Approximate values from a learned model:

- KInCl4O12 (2L): ML-r²SCAN+rVV10 (remark: this method failed a lab check) work of separation 0.306 J/m²
- Fe2Te (2L): ML-r²SCAN+rVV10 (remark: this method failed a lab check) work of separation 0.402 J/m²
- HfNI (2L): ML-r²SCAN+rVV10 (remark: this method failed a lab check) work of separation 0.277 J/m²
- bilayer AlFeTe: ML-r²SCAN+rVV10 (remark: this method failed a lab check) work of separation 0.328 J/m²
- bilayer MgCl2: ML-r²SCAN+rVV10 (remark: this method failed a lab check) work of separation 0.168 J/m²
- bilayer NbRhTe4: ML-r²SCAN+rVV10 (remark: this method failed a lab check) work of separation 0.367 J/m²
- Cu2S (2L): ML-r²SCAN+rVV10 (remark: this method failed a lab check) work of separation 0.403 J/m²
- bilayer TaFe2Cl3: ML-r²SCAN+rVV10 (remark: this method failed a lab check) work of separation 0.260 J/m²
- CrOI (2L): ML-r²SCAN+rVV10 (remark: this method failed a lab check) work of separation 0.265 J/m²
- YOBr (2L): ML-r²SCAN+rVV10 (remark: this method failed a lab check) work of separation 0.242 J/m²
- RhGeTe (2L): ML-r²SCAN+rVV10 (remark: this method failed a lab check) work of separation 0.512 J/m²
- bilayer PbF4: ML-r²SCAN+rVV10 (remark: this method failed a lab check) work of separation 0.437 J/m²
- bilayer CrOCl: ML-r²SCAN+rVV10 (remark: this method failed a lab check) work of separation 0.238 J/m²
- Sb2O3 (2L): ML-r²SCAN+rVV10 (remark: this method failed a lab check) work of separation 0.349 J/m²
- VCl2 (2L): ML-r²SCAN+rVV10 (remark: this method failed a lab check) work of separation 0.203 J/m²
- bilayer ZnAl2S4 (space group 160): ML-r²SCAN+rVV10 (remark: this method failed a lab check) work of separation 0.449 J/m²
- CrAgP2S6 (2L): ML-r²SCAN+rVV10 (remark: this method failed a lab check) work of separation 0.252 J/m²
- Mo6AgTe6 (2L): ML-r²SCAN+rVV10 (remark: this method failed a lab check) work of separation 0.348 J/m²
- Zr2PS2 (2L): ML-r²SCAN+rVV10 (remark: this method failed a lab check) work of separation 0.327 J/m²
- In2SeTe (2L): ML-r²SCAN+rVV10 (remark: this method failed a lab check) work of separation 0.248 J/m²
- CrO2F2 (2L): ML-r²SCAN+rVV10 (remark: this method failed a lab check) work of separation 0.248 J/m²
- LiPH2O2 (2L): ML-r²SCAN+rVV10 (remark: this method failed a lab check) work of separation 0.153 J/m²
- CoS (2L): ML-r²SCAN+rVV10 (remark: this method failed a lab check) work of separation 0.412 J/m²
- As2SO6 (2L): ML-r²SCAN+rVV10 (remark: this method failed a lab check) work of separation 0.315 J/m²